Properties predicted by machine learning for possibly hypothetical materials:

With ML-r2SCAN, we obtain for a neutral V(O) center in Bi2Zr5O13 [P21/c, #14] (O-rich growth conditions) an E_form of 4.27 eV. With ML-r2SCAN, we obtain for YRh2Cu3 [P6/mmm, #191] an estimated bandgap energy of 0.00 eV. With ML-optB86b-vdW, we obtain for Sc3Sb2Te [Cmcm, #63] an estimated bandgap energy of 0.00 eV. Calculations on the V2Ga5–Si (111) interface with ML-r2SCAN with HSE06 band edges (remark: this method failed a lab check) yield an n-type Schottky barrier of 0.57 eV. Calculations on the (001) face of HoNi10Si2 [P4/nmm, #129] with ML-r2SCAN yield a WF of 3.87 eV. Calculations on Li4Al6Co3SiO18 [P-1, #2] with ML-r2SCAN+U yield a K0 of 169 GPa. Calculations on Th3CdGeTe4As4 [P-6m2, #187] with ML-r2SCAN+rVV10 yield an E_form of -0.94 eV atom⁻¹. Calculations on YbPd2O4 [Pnma, #62] with ML-r2SCAN+U (remark: without LO-TO splitting) yield a highest optical phonon frequency at Γ of 619 cm-1. Calculations on amorphous Hf85Zr12Ni3 oxynitride with 33% N with ML-r2SCAN (remark: a learned potential made the glass) yield a low-frequency dielectric constant of 23.9. With ML-PBEsol, we obtain for ThAlZn2Ga12Co8 [P-3m1] an electron-phonon resistivity at 300 K of 31.3 μΩ·cm. Calculations on a Ta(i) center in Sr3CaTa2O9 [P21/c, #14] (in the growth limit that most favours this defect) with ML-r2SCAN with HSE06 band edges (remark: further charges may be stable) yield a defect formation energy with EF halfway between the VBM and CBM of -0.91 eV. With an ML model of a learned potential, we obtain for Ga5Si12Se23S60 glass (at.%) a density ρ of 2.48 g cm⁻³. Calculations on HgWO4 [C2/c] with ML-r2SCANh yield a high-frequency dielectric constant ε∞ of 4.55. With ML-r2SCAN, we obtain for Ir and Ta on each other's sites in TaIrGe [Pnma] (charge: 0) an antisite pair formation energy (nearby sites) of 2.55 eV. With ML-r2SCAN+rVV10, we obtain for Hf0.54La0.38Ba0.08O0.812N0.612 glass (remark: a learned potential made the glass) a density ρ of 7.82 g cm⁻³. Calculations on the β-Al0.75In0.25GaO3/β-Al0.75Ga1.25O3 heterojunction grown on β-Al0.5In0.5GaO3(001) with an ML model of a dielectric-dependent hybrid + spin-orbit coupling (remark: this method failed a lab check) yield a valence band offset ΔEv (positive if lower in β-Al0.75Ga1.25O3) of 0.01 eV. With ML-r2SCAN+rVV10, we obtain for Y0.58Nb0.37Si0.05O1.573N0.215 glass (remark: a learned potential made the glass) a density ρ of 5.10 g cm⁻³. With ML-r2SCAN+rVV10, we obtain for Ge37Te32S31 glass (at.%) (remark: a learned potential made the glass) a density ρ of 4.33 g cm⁻³. With an ML model of a dielectric-dependent hybrid + spin-orbit coupling, we obtain for the PbHf0.75Sn0.25O3/BaZrO3 heterojunction grown on SrSnO3(001) (remark: this method failed a lab check) a valence band offset ΔEv (positive if lower in BaZrO3) of 1.09 eV. With ML-DD-RSH-CAM, we obtain for a Pm(Cu) center in AgCu3S2 [Ibam, #72] (remark: further charges may be stable; 4f levels left out) a (+1/0) donor level above the valence band of 1.62 eV. With ML-r2SCAN, we obtain for Sc4N2Se3 [C2/m, #12] a static dielectric constant κ of 18.5. With ML-r2SCAN, we obtain for LaNiSc4Te8 [C2221, #20] (remark: without LO-TO splitting) a highest optical phonon frequency at Γ of 249 cm-1. With an ML model of a learned potential, we obtain for amorphous Si38Ti32Ta30 oxynitride with 25% N a density ρ of 4.68 g cm⁻³. Calculations on BaMg2Co3Sn2O10 [C2/c, #15] with ML-r2SCAN yield a shear modulus of 68 GPa.